Q: What does ML-r2SCAN+rVV10 give for BeSiP2 (space group Pna21, orthorhombic)?
A: The hole mass (along c) is 0.70 m_e.

Task: estimate the ML-r2SCAN meta-GGA result for Ta5Mo11 (space group Pm, monoclinic).
Answer: states at Fermi level 0.432 per eV per atom